Machine-learning estimates, not calculations

ML-predicted HSE06 run on GaAs (gallium arsenide), W-for-Ga substitution complexed with interstitial Li (remark: shallow levels aren't counted) finished: (+/0) charge transition level above the VBM = 0.91 eV
ML-estimated HSE06 run on theta-alumina, I-for-O substitution complexed with a Sr-for-Al substitution (remark: shallow levels aren't counted) finished: (0/2-) charge transition level above the VBM = 6.5 eV
ML-HSE06 run on 4H-silicon carbide (space group P6_3mc), Si-on-C antisite defect complexed with the Si vacancy (remark: shallow levels aren't counted) finished: (3+/2+) charge transition level above the VBM = 0.02 eV
ML-HSE06 run on Cu2O (cuprous oxide) (space group Pn-3m), F-for-O substitution complexed with a Na-for-Cu substitution finished: binding energy (positive = bound) for F_{O}′ + Na_{Cu}^{×} → (F_{O}-Na_{Cu})′ = 0.42 eV
estimated HSE06 run on ZrO2 (space group P21/c), Sb migration by the interstitial mechanism, monoclinic, charge +1 finished: migration barrier = 2.38 eV
surrogate HSE06 run on monoclinic hafnium oxide, Ag-for-Hf substitution complexed with interstitial F finished: binding energy (positive = bound) for neutral pair from neutral constituents = 1.31 eV
ML-predicted HSE06 run on zinc-blende Si0.5Ge0.5 (space group F-43m), O-for-Ge substitution complexed with a Re-for-Si substitution, compositionally ordered alloy finished: binding energy (positive = bound) for neutral pair from neutral constituents = 1.62 eV
surrogate HSE06 run on anatase (titanium dioxide), Mg-for-Ti substitution complexed with a Na-for-Ti substitution (remark: shallow levels aren't counted) finished: (3-/5-) charge transition level above the VBM = 1.85 eV
estimated HSE06 run on bixbyite indium oxide (space group Ia-3), S-for-O substitution complexed with the O vacancy (remark: shallow levels aren't counted) finished: (8+/4+) charge transition level above the VBM = 0.23 eV